Rough figures, taken from calculations and perturbed at random

Calculations on Ag migration by the interstitial mechanism in Ge in Fd-3m (diamond-cubic, charge +1) with approximate r²SCAN yield a 3D migration barrier of 0.34 eV.
Calculations on a N_O-Mg_Zn pair in ZnO with approximate HSE06 yield a (0/-) level relative to the valence band maximum of 1.45 eV.
Calculations on a Hf_Zr-Ge_Zr pair in monoclinic ZrO2 with approximate HSE06 yield a complex binding energy for EF at midgap (> 0 is attractive) of -0.05 eV.
With approximate HSE06, we obtain for a Zr_Al-Ge_Al pair in sapphire (Al2O3) (remark: some electrons of Ge_Al–Zr_Al(-3) may be the host's own; some electrons of Ge_Al–Zr_Al(-4) may be the host's own; Ge_Al–Zr_Al(-4) may not be converged; the host may rearrange around Ge_Al–Zr_Al(-4)) a (3-/4-) level relative to the valence band maximum of 8.06 eV.